Sr₃B₂As₄ [Pm-3m, No. 221], neutral V(As) center, As-rich by ML-r2SCAN+rVV10 → E_f 3.09 eV
RbNa₂BS₃ [P2/c, No. 13], neutral V(S) center, S-rich by ML-r2SCAN+rVV10 → E_f 3.81 eV
RhIr [Pm-3m, No. 221], neutral V(Rh) center, Rh-rich by ML-DFT (r2SCAN) → E_f 1.69 eV
LiCa₂AlV₂O₇ [Pm, No. 6], neutral Vac(O) center, O-rich by ML-r2SCAN+rVV10 → E_f 5.82 eV
K3NaSn2O6 [C2/m], neutral O vacancy, O-rich by ML-DFT (r2SCAN) → E_f 4.85 eV
Na₂Sr₂UO₂S₄ [P-1, No. 2], neutral V(Na) center, Na-rich by ML-DFT (r2SCAN) → E_f 3.55 eV
YV2Ga20 [Fd-3m], neutral V vacancy, V-rich by ML-DFT (r2SCAN) → E_f 1.91 eV
Sr₂TiS₈O₂₈ [P222₁, No. 17], neutral V(O) center, O-rich by ML-DFT (r2SCAN) → E_f 1.30 eV
Ti₂O₃(NO₃)₂ [C2/m, No. 12], neutral V(N) center, N-rich by ML-DFT (r2SCAN) → E_f 3.08 eV
La₂AuZn₃ [Fmmm, No. 69], neutral V(Zn) center, Zn-rich by ML-DFT (r2SCAN) → E_f 1.03 eV
Ni₇TeGa₈ [P-1, No. 2], neutral V(Te) center, Te-rich by ML-DFT (r2SCAN) → E_f 1.66 eV
Ag₂VO₂ [P-3m1, No. 164], neutral Vac(O) center, O-rich by ML-DFT (r2SCAN) → E_f 4.27 eV